These calculated values have been blurred a little, so none is exact.

Applied to cubic ZrB$_{12}$(111) on top of orthorhombic RuP$_{2}$(010) (remark: this method failed a lab check: a barrier's change between two metals on one substrate), approximate r2SCAN+rVV10 with HSE06 band edges gives the E$_{c}$ − E$_{F}$ at the interface as 0.02 eV.
If you need the metastable acceptor ionization energy (0/-1) for Ge on Si's site next to interstitial K in alpha-quartz SiO2 (P3221) (remark: the host may rearrange around Ge_Si–K_i(-1)), approximate r2SCAN gives about 3.14 eV.
The approximate r2SCAN functional places the (+2/+1) charge transition level above the VBM for the C-Na pair (C$_{\mathrm{O}}$–Na$_{\mathrm{i}}$) in quartz (SiO$_{2}$) (P3$_{2}$21) (remark: C_O–Na_i(+2) may not be converged; C_O–Na_i(+1) is lower with its parts further apart) at 0.5 eV.
Approximate r2SCAN+rVV10 puts the work of separation for cubic HoTl(110) on top of orthorhombic GeS(001) (remark: this method failed a lab check: work of separation) at about 1.84 J/m².
The approximate r2SCAN data give the E$_{m}$ in the (0 0 1) plane for Si migration by the interstitial mechanism in YOF (R-3m, rhombohedral, charge 0) (remark: In r2SCAN a form with the displaced host atom further from the guest, or the host further rearranged, lies up to 0.4 eV below the lowest compact form; In r2SCAN the search met a form with two or more host atoms on other elements' sites, 1.7 eV under the path's top) as 1.04 eV.
Property: (-2/-3) charge transition level above the VBM; system: the C-Mg pair (CN–MgSi) in beta-Si$_{3}$N$_{4}$ (remark: C_N–Mg_Si can rearrange into a lower defect); approximate HSE06 value: about 3.28 eV.
Q: What is the approximate r2SCAN (-2/-3) charge transition level above the VBM for the Cl-Zr pair (ClO–ZrAl) in α-Al$_{2}$O$_{3}$ (R$\bar{3}$c) (remark: Cl_O–Zr_Al(-2) has rearranged away from the named sites; the host may rearrange around Cl_O–Zr_Al(-2); some electrons of Cl_O–Zr_Al(-3) may be the host's own)? A: 7.10 eV.
Question: For B on Al's site next to Si on Al's site in wurtzite AlN (P63mc), what is the lowest energy found relative to the nearest-neighbour configuration for defects 4.37 Å apart in charge state +1 in approximate r2SCAN? Answer: about -0.26 eV.
For a system consisting of the Ge-N pair (Ge$_{\mathrm{Ga}}$–N$_{\mathrm{i}}$) in hexagonal GaN, the approximate HSE06 binding energy (positive = bound) for (Ge$_{\mathrm{Ga}}$-N$_{\mathrm{i}}$) (q = 0) from Ge$_{\mathrm{Ga}}$ (q = +1) + N$_{\mathrm{i}}$ (q = -1) is 0.53 eV.
The approximate HSE06 binding energy (positive = bound) for Fermi level at the conduction band minimum for C on Si's site next to interstitial Fe in diamond cubic Si (Fd-3m) is about -0.24 eV.
According to approximate HSE06, the metastable donor ionization energy (+1/0) for the P-Sb pair (PGe–SbGe) in Ge-I equals about -0.05 eV.
We consider TiTe$_{2}$/BiOCl monolayer, for which the approximate r2SCAN+rVV10 work per unit area to rigidly separate the interface is 0.46 J/m².
With approximate r2SCAN, the 3D migration barrier for C migration by the interstitial mechanism in AlN (P63mc, wurtzite, charge -2) (remark: In r2SCAN a form with the displaced host atom further from the guest, or the host further rearranged, lies up to 0.1 eV below the lowest compact form) is 2.18 eV.
Using approximate r2SCAN+rVV10 with HSE06 band edges, we find that the E$_{F}$ − E$_{v}$ at the interface for TiTe$_{2}$/GeS monolayer (remark: this method failed a lab check: a barrier's change between two contacts, against spectra) is -0.16 eV.
With exchange and correlation described by approximate HSE06, the migration energy along [0 1 0] for migration of the H interstitial in ordered zinc-blende InGaAs$_{2}$ (P$\bar{4}$m2, +1 charge state) is 0.31 eV.
For InAs0.4375P0.5625/In0.75Ga0.25As0.5P0.5 on InP(001), the approximate HSE06 with spin–orbit coupling conduction-band edge of the second layer above that of the first layer is about 0.1 eV.
